Cd3NpTi2V2O12 in P1
functional: ML-r2SCAN meta-GGA
shear modulus: 70 GPa

La2Pt2Ga in Cmmm
functional: ML-r2SCAN meta-GGA
shear modulus: 28.5 GPa

Mg2Mo5As2Pd9 in P1
functional: ML-r2SCAN meta-GGA
shear modulus: 65 GPa

Rh2K3Se7S in Cm
functional: ML-r2SCAN meta-GGA
shear modulus: 11.9 GPa

Y4RuCu2In in R-3m
functional: ML-r2SCAN meta-GGA
shear modulus: 34.5 GPa

Ta5SiC4 in P63/mmc
functional: ML-r2SCAN meta-GGA
shear modulus: 152 GPa

ZrNb6Sn6 in P6/mmm
functional: ML-r2SCAN meta-GGA
shear modulus: 82 GPa

Sc8CoMg2 in Immm
functional: ML-r2SCAN meta-GGA
shear modulus: 32.0 GPa

Sc6As3P2Se in C2/m
functional: ML-r2SCAN meta-GGA
shear modulus: 67 GPa

Ta3Ni4Pt2 in Fmmm
functional: ML-r2SCAN meta-GGA
shear modulus: 87 GPa

NdNi2Se2 in I4/mmm
functional: ML-r2SCAN meta-GGA
shear modulus: 35.2 GPa

NaCoGeO4 in P2_1/m
functional: ML-r2SCAN meta-GGA
shear modulus: 54 GPa

BaPt2SbAs in P2_1/m
functional: ML-r2SCAN meta-GGA
shear modulus: 31.0 GPa

Cd3In2S6 in Pc
functional: ML-r2SCAN+rVV10
shear modulus: 15.1 GPa

CsZrPa2O3N3 in C2/m
functional: ML-r2SCAN+rVV10
shear modulus: 37.6 GPa

Mn3CoScB5 in Cmcm
functional: ML-r2SCAN meta-GGA
shear modulus: 169 GPa

SrZn3Ga in I4mm
functional: ML-r2SCAN+rVV10
shear modulus: 30.0 GPa

Li2MgBi in Fm-3m
functional: ML-r2SCAN+rVV10
shear modulus: 12.7 GPa

Sc17V2FeC12 in P3m1
functional: ML-r2SCAN meta-GGA
shear modulus: 54 GPa

Sc9C8N4 in P4/m
functional: ML-r2SCAN meta-GGA
shear modulus: 107 GPa

La4Os2Si2AsO2Br in P4/nmm
functional: ML-r2SCAN+rVV10
shear modulus: 43.1 GPa

strontium monosilicide in Pnma
functional: ML-r2SCAN meta-GGA
shear modulus: 33.7 GPa

Sr3CoScO6 in R-3c
functional: ML-r2SCAN+U
shear modulus: 81 GPa

Tb3Ni6Sn5 in Immm
functional: ML-r2SCAN meta-GGA
shear modulus: 47.7 GPa

Sr2ZnPtO6 in C2/m
functional: ML-r2SCAN meta-GGA
shear modulus: 37.2 GPa

B3N2 in P-3m1
functional: ML-r2SCAN meta-GGA
shear modulus: 104 GPa

V2Fe in Fmmm
functional: ML-r2SCAN meta-GGA
shear modulus: 78 GPa

TiCoSi12IrRhW2 in P3m1
functional: ML-r2SCAN meta-GGA
shear modulus: 108 GPa

Ba3Ag2In9 in Immm
functional: ML-r2SCAN meta-GGA
shear modulus: 23.4 GPa

TbBi3S6 in P42/nnm
functional: ML-r2SCAN+rVV10
shear modulus: 23.8 GPa

Ba2VInTe3H3O15 in P4mm
functional: ML-r2SCAN+rVV10
shear modulus: 45.2 GPa

Gd2Ni3Ir2Pt4 in R-3m
functional: ML-r2SCAN meta-GGA
shear modulus: 83 GPa